I4/mmm MoSi2(001)/Cmce Ba5Sb4(100) interface
functional: ML-r2SCAN+rVV10 with HSE06 band edges
remark: this method failed a lab check
Schottky barrier Φn: 0.30 eV